Machine-learning estimates, not calculations

ML-predicted HSE06 predicts that a nearest-neighbor pair of a vacancy on the Hf site and Fe substituting for Hf in polar orthorhombic HfO2 (remark: shallow levels aren't counted) has an energy of the -3/-5 transition above the valence band top of 2.23 eV.

estimated HSE06 gives P on the Al sublattice paired with the Cr_i defect at nearest-neighbour distance in wurtzite AlN a charge-conserving binding energy for P_Al(+2) + Cr_i(+2) → P_Al–Cr_i(+4) of -1.75 eV.

estimated HSE06 predicts that the C_Si substitutional defect directly beside K occupying one C site in 4H-SiC (remark: shallow levels aren't counted) has a +1/0 charge-state transition energy above the VBM of 1.36 eV.

surrogate HSE06 gives the C_Ga-Y_Ga pair in wurtzite GaN (remark: shallow levels aren't counted) a ε(+2/+1) referenced to the valence band edge of 0.35 eV.

ML-HSE06 predicts that the 1NN complex of a single O vacancy with Lu substituting for Al in theta-Al2O3 (remark: shallow levels aren't counted) has a ε(0/-1) − E_V of 6.04 eV.

estimated HSE06 gives Cu on Zr's site next to La on Zr's site in monoclinic ZrO2 a binding energy (attraction positive) for Cu_Zr(0) + La_Zr(-1) → Cu_Zr–La_Zr(-1) of 1.17 eV.